formula; symmetry; system; functional; remark; result
orthorhombic lanthanum molybdenum sulfide (La3MoS6); Pnnm; T/K = 300; ML-r2SCAN+rVV10; -; isotopically pure lattice thermal conductivity 2.38 W/mK
film of TaMoN on 4H-SiC (000-1); -; -; ML-r2SCAN with HSE06 band edges; this method failed a lab check; Schottky barrier Φ_n 1.27 eV
LiCd2AlTe4; I-4; neutral Te vacancy, Te-rich; ML-r2SCAN+rVV10; -; formation energy 2.86 eV
BiRe/amorphous silica gate stack; -; -; ML-DFT (r2SCAN); "a learned potential made the glass; this method failed a lab check"; effective metal work function 3.93 eV